Estimates, from a fitted model

Columns: ML-estimated band gap [eV]; ML-estimated formation enthalpy [eV/atom]; ML-estimated atomic volume [Å^3]; ML-estimated Vickers hardness H_V [GPa]; ML-estimated Debye temperature θ_D [K]
AsPRu0.8Rh0.2 = 0.76 -0.52 15.70 11 502
KH2(NO3)3 = 4.41 -0.69 12.29 0.42 262
KBiPd2O4 = 1.25 -1.1 14.90 4.0 277
CaLi2B36 = 0.97 -0.22 7.88 35 1198
CaCd2MnSe4 = 2.11 -1.1 26.5 1.4 194
Co3(CsSe)2 = 0.94 -0.58 27.4 2.1 157
Li0.3Cs0.7YbP4O12 = 4.06 -2.8 14.09 7.0 379
Ba2TmInSe5 = 2.27 -1.8 29.3 2.3 207
Pr2SeO6 = 4.24 -2.6 13.92 4.7 382
La4PS3F3 = 1.87 -3.1 20.8 4.4 319
KEu0.96Sr0.04S2 = 1.87 -1.9 26.8 1.7 239
Ag2ZnSn0.9Pb0.1S4 = 1.89 -0.48 22.9 2.0 227
NaTlSb2Se6 = 1.37 -0.37 27.8 0.77 157
Tb3V6SiBi3O26 = 2.66 -2.6 13.64 5.7 366
CuSi2 = 1.03 0.00 15.55 9 475
Bi2W2SeS10 = 1.40 -0.39 23.8 1.6 187